# Predictions of a model fitted to DFT for possibly hypothetical materials (not first-principles results)

MgCoF6 (R-3), at 300 K; ML-r²SCAN+U; lattice thermal conductivity κ_pure of isotopically pure material 8.1 W m⁻¹ K⁻¹
melt-quenched amorphous gallium-silicon-antimony-selenium (13 at.% Ga, 16 at.% Si, 5 at.% Sb and 66 at.% Se); ML-r²SCAN+D3 (remark: a learned potential made the glass); formation energy -0.40 eV/atom
CsBi(CO3)2 (P21); ML-DFT-r2SCAN; effective mass of a hole (m*h) 7.2 m0
ZrSn (P213, cubic); ML-DFT-PBEsol; modulus of rigidity (G) 41.1 GPa
melt-quenched amorphous GaTeSe8; ML-r²SCAN+rVV10 (remark: a learned potential made the glass); volumetric mass density 4.52 g/cm^3
Cs2K6Sr3CaTh4Se16 (P2/m); ML-DFT-HSE06; high-frequency dielectric constant 4.52
ordered CuGa0.5Al0.5SeS (C2, monoclinic); ML-DFT-r2SCAN; average lattice thermal conductivity κL at room temperature without isotope scattering (Boltzmann transport equation, r2SCAN) 6.4 W m⁻¹ K⁻¹
β-AlGa0.5In0.5O3/β-Ga1.5Al0.5O3 interface, coherently strained to (001)-oriented β-Al0.25Ga1.75O3; an ML model of a dielectric-dependent hybrid with spin–orbit coupling (remark: this method failed a lab check); valence-band offset (β-AlIn0.5Ga0.5O3 minus β-Al0.5Ga1.5O3) 0.06 eV
Fm-3m Ca(100) on P63mc MgTe(10-10); ML-r²SCAN+rVV10 with HSE06 band edges (remark: this method failed a lab check); electron barrier height 0.66 eV
Sb(0001)/WC-terminated W2C(110); ML-r²SCAN+rVV10 (remark: this method failed a lab check); reversible work per unit area to separate the interface into two free surfaces 1.78 J/m2
Al0.0625Ga0.9375As0.1875Sb0.8125/AlSb0.875As0.125 interface, coherently strained to (001)-oriented GaSb; ML-HSE06 with spin–orbit coupling (remark: this method failed a lab check); conduction-band offset (AlAs0.125Sb0.875 minus Al0.0625Ga0.9375As0.1875Sb0.8125) 0.59 eV
NbCr2 on a Si(110) substrate, with segregated N; ML-r²SCAN with HSE06 band edges (remark: this method failed a lab check); electron barrier height 0.45 eV
ordered Sn0.5Ge0.5Se0.5S0.5 (Pmn21, orthorhombic); ML-r²SCAN+rVV10; average lattice thermal conductivity κL at room temperature without isotope scattering (Boltzmann transport equation, r2SCAN) 2.83 W m⁻¹ K⁻¹
MgGaF5 (C2221, orthorhombic), point defect Sn_Ga; ML-DFT-HSE06 (remark: further charges may be stable); transition level ε(+/0) measured from the VBM 6.27 eV
largely disordered Tc3Nb/a-Al2O3; ML-DFT-r2SCAN (remark: a learned potential made the glass); unrelaxed interfacial separation energy per unit area 2.77 J/m2
Al3Sc(111)/MgAl2O4(001); ML-r²SCAN+rVV10 with HSE06 band edges; electron barrier height 2.79 eV
(101)-oriented Be2ZnSe3 surface (Imm2, orthorhombic); ML-r²SCAN+rVV10; E_vac − E_VBM 6.17 eV
Co2CuGa (Fm-3m, cubic); ML-DFT-r2SCAN; enthalpy of formation 0.01 eV/atom
1L WSe2/a-B0.7In0.3O1.5 interface; ML-r²SCAN with hybrid band edges (remark: a learned potential made the glass; this method failed a lab check); ΔEc (B0.7In0.3O1.5 relative to WSe2) 0.19 eV
Ca2Ge7O16 (P-4b2, tetragonal), Ca vacancy hopping, ion charge: 2, path: the easiest; ML-HSE06 on a learned potential's paths; diffusion energy barrier 1.33 eV
MgBe2SnS4 (P61, hexagonal); ML-r²SCAN+rVV10; estimated bandgap energy 2.04 eV
MgO(100)/K2PtS2(011) stack, fit 2; ML-r²SCAN+rVV10 (remark: this method failed a lab check); work per unit area to separate the interface into two free surfaces 0.36 J/m2
NaSbO3/AgNb0.75Ta0.25O3 interface, coherently strained to (001)-oriented NaTa0.25Nb0.75O3; an ML model of a dielectric-dependent hybrid with spin–orbit coupling (remark: this method failed a lab check); valence-band offset (NaSbO3 minus AgTa0.25Nb0.75O3) -1.72 eV
SrAcAl3O7 (Cmm2, orthorhombic); ML-DFT-HSE06; estimated bandgap energy 5.86 eV